A fitted model's guesses for real and hypothetical materials (not calculations)

Compound, Space group, Functional, Remark, Result
amorphous As40Si22Se38, -, ML-r2SCAN+D3, a learned potential made the glass, estimated gap without tail states 1.8 eV
RbSb3F10, P6_3, ML-r2SCAN, -, static dielectric constant 10
Ba4SrCa6ZnTe6O6, P1, ML-r2SCAN+rVV10, -, hole mass 0.9 m_e
(112) Ca3VAg2Ge6 surface, Fddd, ML-r2SCAN, -, surface energy 0.8 J/m²